These calculated values have been blurred a little, so none is exact.

What does approximate hybrid DFT (HSE06) give for the bulk-to-interface segregation energy ΔE_seg (AlN bulk reference) of Cl_i at the AlN/GaN(0001) heterointerface (2.85·10¹⁴ at./cm²)? -0.34 eV.
Checked the approximate DFT (r2SCAN) bulk-to-interface segregation energy ΔE_seg (AlN bulk reference) for substitutional Bi on the N site at the AlN/GaN(0001) interface (0.71·10¹⁴ at./cm²) and got about -1.83 eV.
When substitutional Se on the As site at the In0.25Ga0.75As/GaAs(001) interface (0.78·10¹⁴ at./cm²) is treated with approximate DFT (r2SCAN), the bulk-to-interface segregation energy ΔE_seg (GaAs bulk reference) is about -0.1 eV.
This section concerns substitutional P on the N site at the Al0.25Ga0.75N/GaN(0001) interface (2.85·10¹⁴ at./cm²), whose bulk-to-interface segregation energy ΔE_seg (GaN bulk reference) in approximate DFT (r2SCAN) is -0.1 eV.
For substitutional Sb on the N site at the In0.25Ga0.75N/GaN(0001) interface (2.85·10¹⁴ at./cm²), we find the approximate DFT (r2SCAN) bulk-to-interface segregation energy ΔE_seg (In0.25Ga0.75N bulk reference) to be about -0.19 eV.
The short answer is that the approximate DFT (r2SCAN) bulk-to-interface segregation energy ΔE_seg (In0.5Ga0.5P bulk reference) for O in place of As or P at the interface of In0.5Ga0.5P on GaAs(001) (0.78×10¹⁴ per cm²) is about -0.02 eV.
The value we adopt for the approximate hybrid DFT (HSE06) bulk-to-interface segregation energy ΔE_seg (In0.25Ga0.75As bulk reference) of scandium sitting on gallium or indium sites where the In0.25Ga0.75As layer meets the underlying GaAs(001) (1.56·10¹⁴ at./cm²) is 0.11 eV.
Within approximate DFT (r2SCAN), the bulk-to-interface segregation energy ΔE_seg (Si0.5Ge0.5 bulk reference) for interstitial F at the Si0.5Ge0.5/Si(110) interface (0.6·10¹⁴ at./cm²) (remark: the alloy is an ordered stand-in) comes to about 0.1 eV.
Modelling Mg incorporated on Ge or Si sites at the boundary between the Ge layer and the underlying Si(001) (1.69·10¹⁴ at./cm²) with approximate DFT (r2SCAN), one finds that the E_seg (from bulk Ge) is about 0.06 eV.
The approximate hybrid DFT (HSE06) prediction for the E_seg (from bulk Si) of interstitial Cl at the Si0.5Ge0.5/Si(001) interface (1.69·10¹⁴ at./cm²) (remark: the alloy is an ordered stand-in) is 0.0 eV.
We report the approximate DFT (r2SCAN) bulk-to-interface segregation energy ΔE_seg (GaAs bulk reference) for boron sitting on aluminum or gallium sites where the AlAs layer meets the underlying GaAs(001) (1.56·10¹⁴ at./cm²) as about -0.1 eV.
Result for tellurium occupying Ge or Si lattice sites at the interface of Si0.75Ge0.25 on (001)-oriented silicon (1.69·10¹⁴ at./cm²) (remark: the alloy is an ordered stand-in), approximate hybrid DFT (HSE06) level, E_seg (from bulk Si): about -0.09 eV.
The entry for Zn in place of Ga or In at the interface of In0.25Ga0.75As on GaAs(001) (0.78×10¹⁴ per cm²) records the approximate DFT (r2SCAN) bulk-to-interface segregation energy ΔE_seg (GaAs bulk reference) as about -0.08 eV.
Based on approximate DFT (r2SCAN), the bulk-to-interface segregation energy ΔE_seg (Si0.75Ge0.25 bulk reference) for selenium occupying Ge or Si lattice sites at the interface of Si0.75Ge0.25 on (110)-oriented silicon (0.6·10¹⁴ at./cm²) (remark: the alloy is an ordered stand-in) is estimated at 0.01 eV.
If approximate DFT (r2SCAN) is used for substitutional O on the N site at the AlN/GaN(0001) interface (2.85·10¹⁴ at./cm²), the resulting bulk-to-interface segregation energy ΔE_seg (AlN bulk reference) is -0.45 eV.
For germanium sitting on aluminum or gallium sites where the Al0.25Ga0.75N layer meets the underlying GaN(0001) (2.85·10¹⁴ at./cm²), approximate hybrid DFT (HSE06) gives the bulk-to-interface segregation energy ΔE_seg (Al0.25Ga0.75N bulk reference) as -0.1 eV.
